SrPt3O4 (space group Pm-3n, cubic) was studied in ML-r2SCAN, where its heat of formation equals -1.19 eV atom⁻¹.
AgScSe2 (space group P-3m1, trigonal) was studied in ML-r2SCAN, where its hole effective mass equals 0.41 m0.
Within ML-r2SCAN+rVV10, Ca2ZnN2(001) [I4/mmm] on Hg2GeSe4(001) [I-4] (remark: this method failed a lab check) is found to have a separation work of 0.87 J/m2.
Within ML-r2SCAN+rVV10, C3H5SeO2 (space group P-1) is found to have a hole effective mass of 3.3 m0.
Within ML-HSE06, S on Cl's site in Cs2ThAtCl9 (space group C2/c) (remark: further charges may be stable) is found to have an E(0/−) - E_VBM of 1.65 eV.
Within ML-r2SCAN+rVV10 with HSE06 band edges, the Y_Se defect in Rb2Y2ZrSe6 (space group C2/m, monoclinic) (in the growth limit that most favours this defect) (remark: further charges may be stable) is found to have a defect formation energy with E_F halfway between the VBM and CBM of 2.22 eV.
Mg2AlB5 (space group R-3m, rhombohedral) was studied in ML-r2SCAN, where its Drude plasma frequency equals 5.84 eV.
Within ML-r2SCAN+rVV10 with HSE06 band edges, monolayer BiOI on W(100) (remark: this method failed a lab check) is found to have a Φ_Bn of -0.70 eV.